Estimates, from a fitted model

compound | ML-estimated highest phonon frequency [cm⁻¹]
SrLaMg2V5O17 = 974
Pb2Re2O7 = 668
RuSi2 = 488
Ca2ZnP2 = 324
Te4RhPt = 202
Sr2CoSO6 = 1053
MgSmAl5O10 = 870
perovskite SmGaO3 = 682
Cd4Se6Br6O13 (P-1) = 733
Li6HgC3O10 = 1544
iron(II) hydride (P4_2/mnm) = 1659
K4Mn3W3O14 = 908
In5.6Ga1.4Pt3 = 206
WNi2O5 = 865
Cr2SnTe8 = 229
NdIrSb4 = 203
Mn0.97Fe0.03 = 313
CsKF3 = 353
K2TeBr4 = 201
AgCoF4 = 571
La2Ti3Pb2O11 = 840
Fe(ClO3)3 = 1169
CsVH6 (R-3) = 2006
Ba2CaRuO6 = 759